{"compound": "Cs2K4Cr3Si3N12", "space_group": "P2_1/c, monoclinic", "method": "ML-r2SCAN", "electron effective mass [m_e]": 3.3}
{"compound": "Rb2Pb3Br8", "space_group": "C2/m, monoclinic", "method": "ML-r²SCAN+rVV10", "electron effective mass [m_e]": 0.66}
{"compound": "Cd9Br2ClF15", "space_group": "P1", "method": "ML-r2SCAN", "electron effective mass [m_e]": 0.38}
{"compound": "K2NaZn2H5Te4O14", "space_group": "P2_1/c, monoclinic", "method": "ML-r²SCAN+rVV10", "electron effective mass [m_e]": 2.16}